crystal; symmetry; functional; modulus of elasticity in shear [GPa]
Nb₃V₂Sn₂Rh₇; Ibam; ML-r²SCAN; 85
CdSn₅Pb₃SeS₈; R3; ML-r²SCAN+rVV10; 18.9
Ba₆Au₂Ga; P-1; ML-r²SCAN; 6.8
NiV2; I4/mmm; ML-PBEsol; 70
Sc₂GaGe₃; Amm2; ML-r²SCAN; 59
NaAgI2; R-3m; ML-r²SCAN; 9.2
K₃Nd₅Se₈; R-3m; ML-r²SCAN; 28.5
Nb2Mo2SeSCl8O8; Cmmm; ML-r²SCAN+rVV10; 12.9